crystal, symmetry, theory, result
Cs5BiH2, Cmmm, ML-r2SCAN+rVV10, bulk modulus B 9.7 GPa
BiGa7N8, #156, ML-DFT-r2SCAN, modulus of rigidity (G) 87 GPa